Machine-learning estimates, not calculations

When a substitutional carbon impurity at the oxygen site paired with a native oxygen interstitial in monoclinic gallia is calculated with ML-predicted HSE06 (remark: shallow levels aren't counted), the transition level above valence band (0/-2) is 3.79 eV. We ran ML-HSE06 on migration of the Cd_Ga–V_Ga pair in gallium(III) antimonide (charge state +2) and found that its migration barrier is 1.62 eV. When a substitutional barium impurity at the indium site paired with an interstitial vanadium atom in bixbyite indium sesquioxide (Ia-3) is calculated with ML-HSE06, the binding energy (positive if they attract) (Ba_In(-1) + vanadium_i(+2) → Ba_In–vanadium_i(+1)) is 1 eV. When bismuth at a substitutional site paired with sodium at a substitutional site in elemental silicon is calculated with ML-estimated HSE06 (remark: shallow levels aren't counted), the transition level above valence band (+1/0) is 0.22 eV.